Estimates, from a fitted model

Columns: ML-estimated total thermal conductivity [W m⁻¹ K⁻¹]; ML-estimated temperature of fusion [kelvin]; ML-estimated enthalpy of formation [eV atom⁻¹]; ML-estimated bulk modulus K [gigapascals]; ML-estimated Debye temperature [K]
Al<sub>3</sub>Si<sub>2</sub>Te<sub>6</sub> is 2.0 1031 -0.44 25.6 194
Gd3FeO6 is 3.6 2187 -3.30 148 403
Sm<sub>0.17</sub>Al<sub>0.03</sub>Pr<sub>0.3</sub>Sr<sub>0.5</sub>MnO<sub>3</sub> is 4.6 1911 -2.76 163 504
AgCr0.04Sc0.96Te2 is 0.9 1315 -0.89 46.8 183
Al<sub>2</sub>Cu<sub>0.68</sub>Zn<sub>0.32</sub>O<sub>4</sub> is 6.6 1911 -2.83 205 717
BiCoVO is 4.2 1371 -0.88 102 222
Al0.2Ga0.8Sb is 13 989 -0.24 57 275
TmP is 10 2935 -1.74 99 345